Estimates, from a fitted model

Columns: ML-estimated melting point [K]; ML-estimated Debye temperature [kelvin]; ML-estimated rigidity modulus [GPa]; ML-estimated formation enthalpy per atom [eV/atom]
HfSb: 2000, 254, 55, -0.73
AuOF: 840, 229, 27.7, -0.51
VBrO2F6: 330, 214, 8.8, -1.77
Tl2Sn(AsO3)2: 890, 227, 20.9, -1.35
CoI3: 560, 122, 8.1, -0.26
K3TmI6 (Fm-3m): 910, 117, 5.8, -1.66
SrAg2S2: 1400, 233, 24.2, -1.05
Sn3P5: 900, 280, 30.3, -0.13
EuGeMgSe4: 1200, 215, 19.3, -1.26
Gd6SbRu2: 1400, 189, 27.6, -0.55
GeIr1.03Rh0.05 (P213): 1600, 254, 65, -0.33
HoS0.99O0.01 (Fm-3m): 2600, 264, 52, -2.27
V1.128S0.6Se1.4: 1300, 251, 25.4, -0.88
YbAg5: 1100, 208, 26.5, -0.17
Nd6O: 1400, 189, 24.0, -0.86
Rb3TiP4: 1100, 215, 11.9, -0.69
ErCrCdTe4: 1300, 175, 19.1, -0.79
MgS6: 530, 245, 10.1, -0.47
Sr(PS3)2: 1000, 244, 13.0, -0.85
Cs3AuI6: 690, 92.6, 4.90, -1.09
Cs2NdBr5: 990, 128, 7.3, -2.23
Cd41Al8: 580, 190, 17.4, 0.01
Pr3ZrBr13: 900, 162, 11.3, -2.11
SrS3Si (P21/c): 1300, 290, 19.1, -1.59
Co5Sn3: 1300, 348, 68, -0.08
MnPd2Zn: 1500, 260, 41.7, -0.53
Na8CeO6 (R-3): 1300, 456, 34.5, -2.02
BaCa2Si2O7: 1900, 475, 45.1, -3.41
Cs3PrMgH8: 870, 220, 13.4, -0.45
VI3O: 630, 133, 8.3, -0.93
Cu4S4N (I4/m): 890, 276, 26.3, -0.07
Li7Ge2C3N3O9: 1000, 479, 27.9, -1.69